Output of a DFT surrogate for real and hypothetical materials (not first-principles results)

ML-r²SCAN shifted to the HSE06 gap gives MgIn2N2 (space group R-3m) an onset of direct absorption at 10 per μm of 2.37 eV.